| crystal | symmetry | system | theory | result |
|---|---|---|---|---|
| film of cubic LaPt2 (100) on hexagonal PtSb (10-11) | - | - | ML-r²SCAN+rVV10 | ΔΦ (LaPt2 relative to PtSb) -1.4 eV |
| rhombohedral Li6OsO6 | R-3 | - | ML-DFT (r2SCAN) | density-of-states mass of conduction electrons 7 m₀ |
| triclinic AlCTeS3 | P1 | - | ML-r²SCAN+rVV10 | elastic tensor component C12 12 GPa |
| rhombohedral Cu2Te9Pd4O24 | R-3c | - | ML-DFT (r2SCAN) | maximum local magnetic moment 0.6 μ_B |
| GaAs/GaP1−xSbx (x = 0.875) heterojunction, pseudomorphic on Ge(110) | - | - | ML-HSE06 + SOC | estimated Eg(GaP0.125Sb0.875) 0.52 eV |
| rhombohedral Ca3Al2(SeO3)6 | R-3c | at 300 K | ML-DFT (r2SCAN) | wavenumber below which vibrational modes carry 50% of the heat current 50 1/cm |
| orthorhombic CsCoPuSe3 | Cmcm | - | ML-r²SCAN+rVV10 | magnetisation μ0M 0.14 T |
| trigonal HfTa2Ir2CuInSn2 | P3m1 | - | ML-DFT (r2SCAN) | tensile modulus 181 GPa |